Machine-learning estimates, not calculations

bcc Li(100)/orthorhombic SiS2(010) interface by surrogate r2SCAN+rVV10 (remark: this method failed a lab check: work of separation) → work of separation 0.46 J/m^2
anti-ThCr2Si2-type Gd2BiO2(001)/bcc Na(100) interface by surrogate r2SCAN+rVV10 → work of separation 1.37 J/m^2
Cu(111)/Mo2C(110) (ζ-Fe2N type) by surrogate r2SCAN+rVV10 (remark: this method has passed no lab check, and failed one on pairs that react) → work of separation 3.34 J/m^2
monoclinic CoGe(001)/α-Li3N(10-10) interface by surrogate r2SCAN+rVV10 (remark: this method failed a lab check: work of separation) → work of separation 2.01 J/m^2